| crystal | functional | mass per unit volume [g/cm³] |
|---|---|---|
| amorphous Si11Ge8Te65Se16 | an ML model of a learned potential | 4.86 |
| melt-quenched amorphous copper-silicon-arsenic-selenium (18 at.% Cu, 19 at.% Si, 9 at.% As and 54 at.% Se) | an ML model of a learned potential | 3.77 |
| melt-quenched amorphous Mg24.1Ta14Ti2O53.3N6.6 | an ML model of a learned potential | 5.41 |
| melt-quenched amorphous Si27.4Al5.6Ca2.6Ti1.9O48.1N14.4 | an ML model of a learned potential | 2.61 |
| melt-quenched amorphous Si24.3Al8.1La2.8O64.9 | an ML model of a learned potential | 2.64 |
| melt-quenched amorphous gallium-arsenic-selenium (18 at.% Ga, 22 at.% As and 60 at.% Se) | an ML model of a learned potential | 4.45 |
| melt-quenched amorphous arsenic-antimony-selenium-sulfur (9 at.% As, 18 at.% Sb, 40 at.% Se and 33 at.% S) | an ML model of a learned potential | 4.10 |
| amorphous Ta18Sb82 | an ML model of a learned potential | 5.69 |